# Output of a DFT surrogate for materials that may not exist (not calculations)

ML-r²SCAN run on CdCrO4 (cadmium chromate) (space group P21/c), neutral oxygen monovacancy, O-rich finished: formation energy E_f = 3.11 eV
ML-HSE run on natrotantite (Na2Ta4O11), neutral oxygen monovacancy, O-rich finished: formation energy E_f = 5.69 eV
ML-r²SCAN run on lutetium scandium oxide (LuSc3O6) (space group P21/m), neutral oxygen monovacancy, O-rich finished: formation energy E_f = 6.39 eV
ML-r²SCAN run on intermetallic LaMg3Zn3 (space group P63/m), neutral lanthanum monovacancy, La-rich finished: formation energy E_f = 2.52 eV
ML-r²SCAN run on Fe4N2O9 (space group P-1), neutral oxygen monovacancy, O-rich finished: formation energy E_f = 2.25 eV
ML-r²SCAN run on Rh2Si2O7 (space group C2/m), neutral rhodium monovacancy, Rh-rich finished: formation energy E_f = 3.68 eV
ML-r²SCAN run on intermetallic Sc2Ag4Zn5 (space group Fmmm), neutral scandium monovacancy, Sc-rich finished: formation energy E_f = 2.29 eV
ML-r²SCAN run on Mn3FeGe3 (space group P4/nmm), neutral Ge vacancy, Ge-rich finished: formation energy E_f = 1.29 eV